These calculated values have been blurred a little, so none is exact.

Density functional theory with approximate HSE06 puts the metastable E_CBM - E(7+/6+) for the carbon–hafnium complex (CO–HfIn) in bixbyite indium sesquioxide (remark: C_O–Hf_In(+7) may not be converged) at about 1.0 eV.
The approximate HSE06 value of the metastable E_CBM - E(+/0) for the carbon–germanium complex (CO–GeZr) in monoclinic zirconium oxide is 1.99 eV.
The approximate HSE06 functional places the metastable E_CBM - E(4+/3+) for N on O's site in HfO2 (Pca21) at 5.46 eV.
With the approximate HSE06 functional, the metastable E_CBM - E(0/-) for the nitrogen–lithium complex (N_As–Li_i) in zinc-blende gallium(III) arsenide (F-43m, no. 216) (remark: the host may rearrange around N_As–Li_i(-1)) works out to about 0.13 eV.
Approximate HSE06 predicts the metastable E_CBM - E(2-/3-) for the germanium–silicon complex (GeSi–SiN) in β-trisilicon tetranitride (P6_3/m, no. 176) (remark: some electrons of Ge_Si–Si_N(-3) may be the host's own; Ge_Si–Si_N can rearrange into a lower defect) to be 0.81 eV.
The short answer is that the approximate HSE06 metastable E_CBM - E(3+/2+) for the fluorine–vacancy complex (FO–VO) in beta-gallia is about 0.8 eV.
The approximate HSE06 prediction for the metastable E_CBM - E(0/-) of the silicon–hydrogen complex (Si_Ge–H_i) in α-quartz germanium oxide (remark: the host may rearrange around Si_Ge–H_i(-1)) is about 0.8 eV.
The metastable E_CBM - E(2+/+) obtained with approximate HSE06 for the cadmium–gallium complex (Cd_Ga–Ga_i) in α-gallium(III) nitride is about 0.29 eV.
Within approximate HSE06, the metastable E_CBM - E(-/2-) for the phosphorus–vacancy complex (PSi–VO) in zircon-type ZrSiO4 comes to 0.7 eV.
Modelling the carbon–hydrogen complex (C_O–H_i) in β-gallia (C2/m, no. 12) with approximate HSE06, one finds that the metastable E_CBM - E(2+/+) is about 2.23 eV.
The metastable E_CBM - E(0/-) obtained with approximate HSE06 for the hafnium–silicon complex (HfLa–SiLa) in hexagonal lanthanum(III) oxide (remark: the host may rearrange around Hf_La–Si_La(0)) is 0.73 eV.
In the case of the chlorine–fluorine complex (ClO–FO) in α-aluminium oxide (R-3c, no. 167), the metastable E_CBM - E(+/0) from approximate HSE06 is about 1.07 eV.
